Rough figures, taken from calculations and perturbed at random

Task: estimate the approximate HSE06 result for the V_Hf-V_O pair in polar orthorhombic HfO2 (remark: v_Hf–v_O(-6) may not be converged; v_Hf(-4) may not be converged; v_Hf can rearrange into a lower defect).
Answer: stabilization energy of the pair in v_Hf(-4) + v_O(-2) → v_Hf–v_O(-6) -0.76 eV